Estimated by a model fitted to DFT

monoclinic Co2Al9 (001) grown on fcc Au (100) was studied in ML-estimated r2SCAN+rVV10, where its work of separation equals 3.13 J/m².
hexagonal NiAs (10-10) grown on B1 NaI (110) was studied in ML-estimated r2SCAN+rVV10 (remark: this method failed a lab check: work of separation), where its work of separation equals 0.27 J/m².
Within ML-estimated r2SCAN+rVV10, tetragonal Nb5Si3 (101) grown on hexagonal GaN (11-20) (remark: this method failed a lab check: work of separation) is found to have a work of separation of 2.83 J/m².
Within ML-estimated r2SCAN+rVV10, cubic LaSn3 (111) grown on α-Mg3Sb2 (0001) (remark: this method failed a lab check: work of separation) is found to have a work of separation of 0.92 J/m².